Properties predicted by machine learning (not calculations).

Task: estimate the ML-HSE06 result for the (201) surface of RbEu(SeO4)2 (space group C2/m) (from the bulk band edges).
Answer: ionization energy 9.00 eV

Task: estimate the ML-r²SCAN+U result for the (11-1) KAg2VO4 surface (space group #2) (from the bulk band edges).
Answer: ionization energy 5.12 eV

Task: estimate the ML-HSE06 result for the (11-22) CsAs4O6Br surface (space group #191) (from the bulk band edges).
Answer: ionization energy 6.43 eV

Q: What does ML-HSE06 give for the (11-20) MgGaAsSe surface (space group #160) (from the bulk band edges)?
A: The ionization energy is 5.57 eV.

Task: estimate the ML-r²SCAN result for the (100) ZnCuNi10O12 surface (space group #8) (from the bulk band edges).
Answer: ionization energy 4.32 eV

Task: estimate the ML-HSE06 result for the (210) Rb3BiSe3 surface (space group #198) (from the bulk band edges).
Answer: ionization energy 4.66 eV

Task: estimate the ML-r²SCAN+rVV10 result for the (121) Rb2WS4 surface (space group #62) (from the bulk band edges).
Answer: ionization energy 5.77 eV

Q: What does ML-HSE06 give for the (210) Ga2GeO5 surface (space group #62) (from the bulk band edges)?
A: The ionization energy is 9.19 eV.

Q: What does ML-r²SCAN give for the (110) KErCr2O8 surface (space group #15) (from the bulk band edges) (remark: 4f levels left out)?
A: The ionization energy is 8.28 eV.

Q: What does ML-r²SCAN give for the (10-11) surface of MgIrCl6 (space group P-31c) (from the bulk band edges)?
A: The ionization energy is 7.15 eV.

Q: What does ML-r²SCAN give for the (10-12) AgRhMo2O8 surface (space group #164) (from the bulk band edges)?
A: The ionization energy is 6.85 eV.

Q: What does ML-r²SCAN give for the (20-1) Ba3BiMn2O9 surface (space group #15) (from the bulk band edges)?
A: The ionization energy is 3.78 eV.

Task: estimate the ML-HSE06 result for the (110) surface of CuTa16Mo7O48 (space group P1) (from the bulk band edges).
Answer: ionization energy 5.07 eV

Q: What does ML-HSE06 give for the (10-10) surface of Tl2Mo4O13 (space group P63) (from the bulk band edges)?
A: The ionization energy is 8.05 eV.

Task: estimate the ML-r²SCAN+U result for the (121) YFeO3 surface (space group #62) (from the bulk band edges).
Answer: ionization energy 6.58 eV

Task: estimate the ML-HSE06 result for the (102) C18H16N2 surface (space group #2) (from the bulk band edges).
Answer: ionization energy 5.72 eV

Q: What does ML-r²SCAN+rVV10 give for the (100) surface of Cr4Se3 (space group Pnnm) (from the bulk band edges)?
A: The ionization energy is 4.67 eV.

Q: What does ML-r²SCAN+rVV10 give for the (101) CaBi2ZrS6 surface (space group #11) (from the bulk band edges)?
A: The ionization energy is 5.67 eV.

Q: What does ML-HSE06 give for the (010) Ag2SnSeS2 surface (space group #36) (from the bulk band edges)?
A: The ionization energy is 6.10 eV.

Task: estimate the ML-r²SCAN result for the (001) CsLiTiO3 surface (space group #141) (from the bulk band edges).
Answer: ionization energy 3.62 eV

Task: estimate the ML-HSE06 result for the (010) surface of Sr3AuRhO6 (space group C2/c) (from the bulk band edges).
Answer: ionization energy 3.49 eV

Task: estimate the ML-HSE06 result for the (10-14) surface of Mg3Ni3PdO8 (space group R-3m) (from the bulk band edges).
Answer: ionization energy 6.29 eV

Q: What does ML-HSE06 give for the (11-1) surface of KTl3Cu4O4 (space group C2) (from the bulk band edges)?
A: The ionization energy is 4.41 eV.

Task: estimate the ML-HSE06 result for the (11-22) GeO2 surface (space group #180) (from the bulk band edges).
Answer: ionization energy 9.96 eV

Q: What does ML-r²SCAN give for the (10-1) Ac2WN4 surface (space group #12) (from the bulk band edges)?
A: The ionization energy is 3.50 eV.

Task: estimate the ML-r²SCAN+rVV10 result for the (100) C5H5AlBr3N surface (space group #14) (from the bulk band edges).
Answer: ionization energy 6.65 eV

Task: estimate the ML-r²SCAN result for the (10-11) ZrTa3O6 surface (space group #148) (from the bulk band edges).
Answer: ionization energy 4.20 eV

Q: What does ML-HSE06 give for the (001) In2TiO5 surface (space group #63) (from the bulk band edges)?
A: The ionization energy is 6.94 eV.

Task: estimate the ML-HSE06 result for the (10-10) surface of KNaHfUN4 (space group P63/mmc) (from the bulk band edges).
Answer: ionization energy 3.40 eV

Task: estimate the ML-r²SCAN result for the (112) LiBaAl3N4 surface (space group #88) (from the bulk band edges).
Answer: ionization energy 3.49 eV

Task: estimate the ML-r²SCAN result for the (20-1) Na2Li2Cu2AsO7 surface (space group #8) (from the bulk band edges).
Answer: ionization energy 4.63 eV

Task: estimate the ML-r²SCAN result for the (111) Rb7Hf2Se3O9F15 surface (space group #14) (from the bulk band edges).
Answer: ionization energy 6.70 eV